a-B0.41Y0.27Zr0.27Si0.05O1.66
functional: ML-r2SCAN+rVV10
remark: a learned potential made the glass
density: 4.16 g/cm³

amorphous B61Y31Ti8 oxide
functional: ML-r2SCAN
remark: a learned potential made the glass
static dielectric constant: 9.8

Ta2Zr3 (110) (#139)
functional: ML-r2SCAN
work function: 4.29 eV

TaNi2Ga/4H-SiC(0001) contact
functional: ML-r2SCAN
interface energy: 1.70 J/m²

C2Ce2Te2U (#12)
functional: ML-r2SCAN
estimated band gap: 0.00 eV

CsPbF3(110) covered by GeSe(001), lattice match 2
functional: ML-r2SCAN+rVV10
remark: this method failed a lab check
work of separation: 0.27 J/m²

CuInNiTi (#216)
functional: ML-r2SCAN
shear modulus: 54 GPa

a-Mg0.66W0.2La0.14O1.47
functional: ML-r2SCAN with HSE06's shift
remark: a learned potential made the glass; this method failed a lab check
estimated Tauc gap: 4.43 eV

BeMnS2 (#33), In-for-Mn substitution
functional: ML-HSE06
remark: further charges may be stable
transition level above valence band (0/-1): 2.82 eV

Si0.9Zn0.1Se1.9/GaN gate stack
functional: ML-r2SCAN with hybrid band edges
remark: a learned potential made the glass; this method failed a lab check
electron barrier: 1.73 eV

Sn (tin) (#227), isolated Ge solute atom
functional: ML-r2SCAN
heat of solution from its element: 0.32 eV

ordered Hg0.5Zn0.5Se (112) (#115)
functional: an ML model of the study of adsorption in HSE06+D4 (starting from r2SCAN+rVV10's structures)
adsorption energy of S by HSE06+D4: 0.76 eV

Al2O3–Al3Ir interface
functional: ML-r2SCAN
remark: a learned potential made the glass
unrelaxed work of separation: 1.78 J/m²

Al(Se) alloy at 800 K
functional: ML-r2SCAN
free energy of segregation to grain boundaries: -0.87 eV

MgSe0.8125S0.1875/In0.25Al0.625Ga0.125As heterojunction grown on InP(001)
functional: ML-HSE06+SOC
remark: this method failed a lab check
hole barrier from the first layer into the second: -1.72 eV

interface between Cr(110) and BaO(001)
functional: ML-r2SCAN+rVV10 with HSE06 band edges
electron barrier: 0.50 eV

TaC(100)/GaAs(110), lattice match 2
functional: ML-r2SCAN+rVV10 with HSE06 band edges
remark: this method failed a lab check
electron barrier: 0.86 eV

Ti/6H-SiC(000-1) contact
functional: ML-r2SCAN with HSE06 band edges
remark: this method failed a lab check
electron barrier: 0.44 eV

SrFe3O9 (P21/m)
functional: ML-r2SCAN
remark: without LO-TO splitting
highest zone-center phonon: 932 cm⁻¹

a-GeTiScOxNy (Ge:Ti:Sc = 86:7:7, O:N = 69:31)
functional: ML-r2SCAN
remark: a learned potential made the glass
formation energy: -1.71 eV/atom

a-Bi0.3Li0.11S0.59
functional: ML-r2SCAN+rVV10
remark: a learned potential made the glass
Young's modulus: 25.0 GPa

In2La4O9 (#165)
functional: ML-r2SCAN
mean lattice thermal conductivity with one isotope of each element at 300 K by the Boltzmann equation in r2SCAN: 2.74 W/(m K)

CeF5Li (#88)
functional: ML-r2SCAN+U and HSE06
electronic permittivity: 2.65

CuHf7MgN13Ti7 (#10)
functional: ML-r2SCAN
bulk modulus: 243 GPa

Al2O4Sn (#40), Y at an interstitial site
functional: an ML model of the study of a defect (r2SCAN, against HSE06's band edges, with one trapped carrier's self-interaction removed)
remark: further charges may be stable
defect's formation energy in mid-gap, under the growth that favours it: 3.97 eV

CrNO2Tc (#144)
functional: ML-r2SCAN
shear modulus: 133 GPa

AsNbNi (210) (#62)
functional: ML-r2SCAN
work function: 4.42 eV

TiN(100) covered by V2B3(010), lattice match 2
functional: ML-r2SCAN+rVV10
remark: this method failed a lab check
work of separation: 3.79 J/m²

BaLi2SnS4 (P3121), neutral Li vacancy, Li-rich
functional: ML-r2SCAN
formation energy: 3.73 eV

In(101) on GeO2(110) (rutile structure)
functional: ML-r2SCAN+rVV10 with HSE06 band edges
electron barrier: 0.42 eV

Ir8La3Mn (#160)
functional: ML-r2SCAN
formation energy: -0.60 eV per atom

Bi2DyIO4 (#123), Te-for-I substitution
functional: ML-r2SCAN with HSE06 band edges
remark: further charges may be stable; 4f levels left out
transition level above valence band (0/-1): 1.11 eV